A fitted model's guesses for materials that may not exist (not calculations):

Si(100) with a LaPt₅ overlayer, with In segregated at the interface was studied in ML-DFT-r2SCAN, where its interfacial energy γ equals -0.50 J/m2.
Within ML-DFT-r2SCAN, the Al–Sc antisite pair in lanthanum scandium aluminum carbide LaScAl₆C₆ (space group #64) (charge: 0) is found to have a site-exchange energy for two neighboring atoms of 2.39 eV.